A machine-learned model estimated all of the following values to approximate the stated functional; they are not calculations or measurements. Some random noise has been added.

In the estimated r2SCAN+rVV10 description of NiAl(110) in contact with MgF2(100) (rutile structure) across an interface containing 10.0 Cl atoms per square nanometre (remark: this method failed a lab check: a work of adhesion's change between two substrates), the interfacial work of separation is 0.5 J/m².
The estimated r2SCAN value of the best-site segregation energy (interface minus semiconductor interior) for an interstitial Au atom at the Lu3Si5 (AlB2 type with ordered vacancies)/Ge(111) interface (remark: an idealized interface) is about -3.1 eV.
Property: stepwise interstitial binding energy; system: an extra Cu atom between lattice sites bound to a vacancy whose nearest neighbours include three Zn in Si (Fd-3m) (remark: all defects neutral); estimated HSE06 value: 2.1 eV.
Estimated HSE06 puts the neutral-state binding energy for La substituting for Ga adjacent to La substituting for Ga in GaSb at about 1.7 eV.
Entry for a layer of TiN(001) on a substrate of V2C(110) (ζ-Fe2N structure) with N at 9.2 atoms per nm² sandwiched between them (remark: not checked against measurements): estimated r2SCAN relaxed work of separation (cost per unit area of detaching the film, with the impurity on the more favourable face) = about 0.7 J/m².
If you need the binding energy (separated minus paired, all defects neutral) for the nearest-neighbour pair of an interstitial F atom and the Ru-on-Zn substitution in ZnS, estimated HSE06 gives 3.7 eV.
For the Zn interstitial with an interstitial Zr atom as its nearest neighbour in fluorite CaF2 (remark: all defects neutral), the estimated HSE06 defect-pair binding energy is -0.4 eV.
If you need the pairing energy (isolated neutral defects minus neutral pair, positive if bound) for a single Au interstitial adjacent to Bi on the O sublattice in anatase TiO2, estimated HSE06 gives 1.0 eV.
